Estimated by a model fitted to DFT

We ran surrogate r2SCAN+rVV10 on a film of cubic LiF(100) on tetragonal Cu2ZnGeTe4(001) and found that its interfacial work of separation is 0.25 J m⁻².
When a film of tetragonal TiAl(101) on tetragonal CuAl2(110) is calculated with surrogate r2SCAN+rVV10, the interfacial work of separation is 3.14 J m⁻².
When a film of cubic Al(100) on orthorhombic CrB4(101) is calculated with surrogate r2SCAN+rVV10, the interfacial work of separation is 2.65 J m⁻².
When a film of orthorhombic Cu3Sn(001) on cubic Ge(100) is calculated with surrogate r2SCAN+rVV10 (remark: this method failed a lab check: work of separation), the interfacial work of separation is 1.53 J m⁻².
When Ag(111) on a cubic perovskite-type KMgF3(110) substrate is calculated with surrogate r2SCAN+rVV10 (remark: this method failed a lab check: a work of adhesion's change between two substrates), the interfacial work of separation is 0.42 J m⁻².
When Pm-3m LaSn3(110) on P-6m2 ZrTe(11-20) is calculated with surrogate r2SCAN+rVV10, the interfacial work of separation is 1.62 J m⁻².
When a film of orthorhombic V2C(110) on orthorhombic BaMgF4(010) is calculated with surrogate r2SCAN+rVV10 (remark: this method failed a lab check: work of separation), the interfacial work of separation is 1.19 J m⁻².
We ran surrogate r2SCAN+rVV10 on I4/mmm TaNi2(110) on R-3m RbYS2(10-14) (remark: this method failed a lab check: work of separation) and found that its interfacial work of separation is 1.29 J m⁻².
We ran surrogate r2SCAN+rVV10 on a film of hexagonal ZrTe(11-20) on trigonal BaMg2P2(0001) (remark: this method failed a lab check: work of separation) and found that its interfacial work of separation is 1.09 J m⁻².
We ran surrogate r2SCAN+rVV10 on a film of tetragonal TaTe4(100) on tetragonal Ti5Si4(001) and found that its interfacial work of separation is 1.9 J m⁻².
When a film of rhombohedral CaCN2(01-12) on monoclinic BaBiO3(10-1) is calculated with surrogate r2SCAN+rVV10, the interfacial work of separation is 0.74 J m⁻².
We ran surrogate r2SCAN+rVV10 on Fm-3m Ag(110) on P63/mmc TaS2(0001) and found that its interfacial work of separation is 1.34 J m⁻².
When a film of tetragonal BaSrTi2O6(110) [perovskite (100)] on tetragonal SrWO4(001) is calculated with surrogate r2SCAN+rVV10, the interfacial work of separation is 1.21 J m⁻².
We ran surrogate r2SCAN+rVV10 on a film of hexagonal ScTe(10-10) on orthorhombic InS(010) (remark: this method failed a lab check: work of separation) and found that its interfacial work of separation is 0.96 J m⁻².
When a film of cubic ScPt(110) on tetragonal AgTcO4(112) is calculated with surrogate r2SCAN+rVV10 (remark: this method failed a lab check: work of separation), the interfacial work of separation is 2.88 J m⁻².
When a film of tetragonal Ni3P(100) on tetragonal MoSi2(001) is calculated with surrogate r2SCAN+rVV10, the interfacial work of separation is 3.59 J m⁻².